* KTbCd3Hg2Se7 (P21/m), (10-2) surface, from the bulk band edges: ML-r2SCAN+rVV10 (remark: 4f levels left out) ionization potential (IP) 5.31 eV
* ZnMoSeO6 (001) surface (No. 18), from the bulk band edges: ML-r2SCAN+rVV10 ionization potential (IP) 8.35 eV
* Pr2ZnNiO6 (10-2) surface (No. 14), from the bulk band edges: ML-HSE06 hybrid DFT (remark: 4f levels left out) ionization potential (IP) 6.39 eV
* KCa2NpO6 (R3), (02-21) surface, from the bulk band edges: ML-HSE06 hybrid DFT ionization potential (IP) 6.09 eV
* MgNb2N4 (113) surface (No. 63), from the bulk band edges: ML-r2SCAN meta-GGA ionization potential (IP) 5.52 eV
* AgCaBO3 (001) surface (No. 14), from the bulk band edges: ML-HSE06 hybrid DFT ionization potential (IP) 5.80 eV
* GaBP2 (P-4m2), (001) surface, from the bulk band edges: ML-HSE06 hybrid DFT ionization potential (IP) 5.06 eV
* AgMnAlTe3 (010) surface (No. 8), from the bulk band edges: ML-r2SCAN+rVV10 ionization potential (IP) 5.24 eV
* MgP4 (P41212), (001) surface, from the bulk band edges: ML-HSE06 hybrid DFT ionization potential (IP) 5.55 eV
* SnO (Cmc21), (150) surface, from the bulk band edges: ML-HSE06 hybrid DFT ionization potential (IP) 5.32 eV
* Na2SrSnS4 (10-11) surface (No. 161), from the bulk band edges: ML-r2SCAN+rVV10 ionization potential (IP) 5.04 eV
* NaCrHfS4 (10-10) surface (No. 190), from the bulk band edges: ML-r2SCAN meta-GGA ionization potential (IP) 5.72 eV
* BaMn(SO4)2 (111) surface (No. 12), from the bulk band edges: ML-r2SCAN+U ionization potential (IP) 6.45 eV
* Cu3NbTe4 (110) surface (No. 215), from the bulk band edges: ML-r2SCAN+rVV10 ionization potential (IP) 4.58 eV
* Ba3GeSe5 (101) surface (No. 140), from the bulk band edges: ML-r2SCAN meta-GGA ionization potential (IP) 4.93 eV
* SrZrO3 (011) surface (No. 2), from the bulk band edges: ML-r2SCAN meta-GGA ionization potential (IP) 5.51 eV
* Ba4Ti3O10 (P42/n), (130) surface, from the bulk band edges: ML-r2SCAN+U ionization potential (IP) 5.06 eV
* Cs2SeBr6 (111) surface (No. 225), from the bulk band edges: ML-r2SCAN+rVV10 ionization potential (IP) 6.20 eV
* Ba6ZrO12 (10-11) surface (No. 148), from the bulk band edges: ML-HSE06 hybrid DFT ionization potential (IP) 4.29 eV
* Sr3Sn2Se5 (001) surface (No. 5), from the bulk band edges: ML-HSE06 hybrid DFT ionization potential (IP) 4.54 eV
* MnWO4 (110) surface (No. 63), from the bulk band edges: ML-r2SCAN+U ionization potential (IP) 7.31 eV
* Cs3Ag2O4 (Cmcm), (010) surface, from the bulk band edges: ML-HSE06 hybrid DFT ionization potential (IP) 3.68 eV
* LiCdSb (001) surface (No. 62), from the bulk band edges: ML-HSE06 hybrid DFT ionization potential (IP) 3.79 eV
* K3Ag7BI13 (0001) surface (No. 143), from the bulk band edges: ML-HSE06 hybrid DFT ionization potential (IP) 6.21 eV
* YBO2Se (Cmc21), (210) surface, from the bulk band edges: ML-r2SCAN meta-GGA ionization potential (IP) 5.67 eV
* CsSmHgTe3 (001) surface (No. 63), from the bulk band edges: ML-HSE06 hybrid DFT (remark: 4f levels left out) ionization potential (IP) 4.74 eV
* CuF2 (11-1) surface (No. 14), from the bulk band edges: ML-HSE06 hybrid DFT ionization potential (IP) 8.86 eV
* LaPuF4 (100) surface (No. 62), from the bulk band edges: ML-r2SCAN meta-GGA ionization potential (IP) 2.91 eV
* ZnFe2O(BO3)2 (R32), (0001) surface, from the bulk band edges: ML-r2SCAN+U ionization potential (IP) 6.79 eV
* CaLaYTi3WO11 (110) surface (No. 15), from the bulk band edges: ML-HSE06 hybrid DFT ionization potential (IP) 3.36 eV
* Al5BiP4 (P21), (011) surface, from the bulk band edges: ML-r2SCAN meta-GGA ionization potential (IP) 5.47 eV
* Ga2O3 (100) surface (No. 12), from the bulk band edges: ML-r2SCAN meta-GGA ionization potential (IP) 7.28 eV